README: all listed values are machine-learned estimates of what the stated method would give and should not be cited as calculations or measurements. Some random noise has been added.

Evaluating the binding energy Eb for neutral pair from neutral constituents (energy cost of separating the pair) for the Y(N)–Ta(i) center in sinoite (N2OSi2) with surrogate HSE06 hybrid DFT gives 3.4 eV.
The short answer is that the surrogate HSE06 hybrid DFT binding energy for neutral pair from neutral constituents (positive means attraction) for Y_La–N_i in rhombohedral lanthanum aluminium oxide is about 1.24 eV.
For reference, the surrogate HSE06 hybrid DFT Eb for neutral defects (energy released on pairing) for a Sc-for-Ti substitution neighboring a P-for-O substitution in anatase TiO2 is about 1.3 eV.
As for Li on Si's site next to P on C's site in 4H-SiC (P63mc), the binding energy Eb (neutral defects, positive means attraction) with surrogate HSE06 hybrid DFT comes out at 4.1 eV.
The surrogate HSE06 hybrid DFT E_b (isolated defects minus complex) for neutral defects for the (F_O + P_O) complex in m-hafnia is 2.83 eV.
